Formula	Space group	Method	Cohesive energy (E_coh) [eV atom⁻¹]
Sr2Ir4GeSi3	#160	ML-r2SCAN	5.81
Mn3Zn6Cu4Pd6	#156	ML-r2SCAN	3.39
Ni4PtRu	#191	ML-r2SCAN	5.04
Cs3Cr2V2F13	#139	ML-r2SCAN	4.63
La7O8N3	#12	ML-r2SCAN	6.52
CsTlSnSiTe4	P21/c	ML-r2SCAN+rVV10	3.15
C6H4InCl3P2I	#12	ML-r2SCAN+rVV10	4.41
wurtz-kesterite Li2CoSnS4	-	ML-r2SCAN	3.75
MgPd2In	#139	ML-r2SCAN	3.78
CsAg2As2	#139	ML-r2SCAN	2.69
Ti7Cd4Al2B6N	#156	ML-r2SCAN	5.10
BaZn2Se3	Immm	ML-r2SCAN+rVV10	3.54
Ba6Mg23Sm	#1	ML-r2SCAN	1.89
GaCo2Si2Ni24Rh8	P1	ML-r2SCAN	4.90
ZrCaGe	#150	ML-r2SCAN	4.50
YBe3Sn3Sb18Ru3	#148	ML-r2SCAN	3.38